# Output of a DFT surrogate for real and hypothetical materials

We ran ML-r2SCAN on YPd5Au2 (I4/mmm) and found that its bare plasma frequency ωpl is 3.9 eV.

When CrSiNbN4 (P4122, #91) is calculated with ML-r2SCAN, the formation energy is -0.9 eV per atom.